# Learned estimates of DFT results for possibly hypothetical materials

When the K0.5Na0.5SbO3/K0.5Na0.5NbO3 heterojunction on SrTiO3(001) is calculated with an ML model of a dielectric-dependent hybrid with spin–orbit coupling (remark: this method failed a lab check), the hole barrier from the first layer into the second is -0.6 eV.
When R-3m PtTe(0001) on I-42d MgSiAs2(101), fit 2 is calculated with ML-r2SCAN+rVV10 with HSE06 band edges (remark: this method failed a lab check), the electron barrier is 1.2 eV.